Machine-learning estimates (not simulated directly).

ML-r2SCAN with hybrid band edges run on Tl0.9Ho0.1O1.5 gate dielectric on GaN (remark: a learned potential made the glass; this method failed a lab check; 4f levels left out) finished: conduction-band offset ΔEc (Tl0.9Ho0.1O1.5 minus GaN) = -0.23 eV
ML-r2SCAN with hybrid band edges run on Ba0.6Ga0.4O1.2 gate dielectric on 4H-SiC (remark: a learned potential made the glass; this method failed a lab check) finished: conduction-band offset ΔEc (Ba0.6Ga0.4O1.2 minus 4H-SiC) = 0.00 eV
ML-r2SCAN with hybrid band edges run on In0.7Er0.3O1.5 gate dielectric on GaN (remark: a learned potential made the glass; this method failed a lab check; 4f levels left out) finished: conduction-band offset ΔEc (In0.7Er0.3O1.5 minus GaN) = -1.06 eV
ML-r2SCAN with hybrid band edges run on In0.6Er0.4O1.5 gate dielectric on 4H-SiC (remark: a learned potential made the glass; this method failed a lab check; 4f levels left out) finished: conduction-band offset ΔEc (In0.6Er0.4O1.5 minus 4H-SiC) = -1.69 eV
ML-r2SCAN with hybrid band edges run on TixGe1−xO2 (x = 0.6) gate dielectric on GaN (remark: a learned potential made the glass; this method failed a lab check) finished: conduction-band offset ΔEc (Ti0.6Ge0.4O2 minus GaN) = 1.16 eV
ML-r2SCAN with hybrid band edges run on Y0.8Ti0.2O1.6 gate dielectric on GaAs (remark: a learned potential made the glass; this method failed a lab check) finished: conduction-band offset ΔEc (Y0.8Ti0.2O1.6 minus GaAs) = 1.72 eV
ML-r2SCAN with hybrid band edges run on Ga0.6Sc0.4O1.5 gate dielectric on 4H-SiC (remark: a learned potential made the glass; this method failed a lab check) finished: conduction-band offset ΔEc (Ga0.6Sc0.4O1.5 minus 4H-SiC) = -0.19 eV
ML-r2SCAN with hybrid band edges run on Si0.7Ta0.3O1.56N0.39 gate dielectric on 4H-SiC (remark: a learned potential made the glass; this method failed a lab check) finished: conduction-band offset ΔEc (Si0.7Ta0.3O1.56N0.39 minus 4H-SiC) = 1.21 eV
ML-r2SCAN with hybrid band edges run on La0.6Zr0.4O1.7 gate dielectric on GaN (remark: a learned potential made the glass; this method failed a lab check) finished: conduction-band offset ΔEc (La0.6Zr0.4O1.7 minus GaN) = 1.72 eV
ML-r2SCAN with hybrid band edges run on SixZr1−xO2 (x = 0.8) gate dielectric on Si (remark: a learned potential made the glass; this method failed a lab check) finished: conduction-band offset ΔEc (Si0.8Zr0.2O2 minus Si) = 2.59 eV
ML-r2SCAN with hybrid band edges run on Ge0.8Tm0.2O1.9 gate dielectric on GaN (remark: a learned potential made the glass; this method failed a lab check; 4f levels left out) finished: conduction-band offset ΔEc (Ge0.8Tm0.2O1.9 minus GaN) = 1.09 eV
ML-r2SCAN with hybrid band edges run on Sc0.8La0.2O1.5 gate dielectric on GaN (remark: a learned potential made the glass; this method failed a lab check) finished: conduction-band offset ΔEc (Sc0.8La0.2O1.5 minus GaN) = 1.73 eV
ML-r2SCAN with hybrid band edges run on Nd0.7Ga0.3O1.5 gate dielectric on 4H-SiC (remark: a learned potential made the glass; this method failed a lab check; 4f levels left out) finished: conduction-band offset ΔEc (Nd0.7Ga0.3O1.5 minus 4H-SiC) = -0.07 eV
ML-r2SCAN with hybrid band edges run on Hf0.8Tm0.2O1.9 gate dielectric on GaN (remark: a learned potential made the glass; this method failed a lab check; 4f levels left out) finished: conduction-band offset ΔEc (Hf0.8Tm0.2O1.9 minus GaN) = 1.84 eV
ML-r2SCAN with hybrid band edges run on Al0.9Si0.1N1.03 gate dielectric on InP (remark: a learned potential made the glass; this method failed a lab check) finished: conduction-band offset ΔEc (Al0.9Si0.1N1.03 minus InP) = 1.73 eV
ML-r2SCAN with hybrid band edges run on amorphous Ga0.8Mg0.2O1.4 on monolayer MoS2 (remark: a learned potential made the glass; this method failed a lab check) finished: conduction-band offset ΔEc (Ga0.8Mg0.2O1.4 minus MoS2) = 0.78 eV